ML-r²SCAN+rVV10 with HSE06 band edges gives P63/mmc LaSeF(0001) on R-3m MgCl2(0001), fit 2 a valence offset (film less substrate) of 4.64 eV.